{"compound": "β-AlInxGa1−xO3 (x = 0.25)/β-Ga2O3 interface on β-Al0.75Ga1.25O3(001)", "method": "an ML model of a dielectric-dependent hybrid with spin–orbit coupling", "remark": "this method failed a lab check", "ΔEv (β-AlIn0.25Ga0.75O3 relative to β-Ga2O3) [eV]": -0.10}
{"compound": "a-Ta0.68Hf0.32Ox", "method": "ML-r2SCAN+rVV10", "remark": "a learned potential made the glass", "mass density [g/cm3]": 8.11}